Surrogate-model predictions

According to ML-estimated r2SCAN+rVV10, the lithium(110)/YLF(112) interface (remark: this method failed a lab check: a work of adhesion's change between two substrates) has an ideal work of separation (W_sep) of 0.77 J/m2.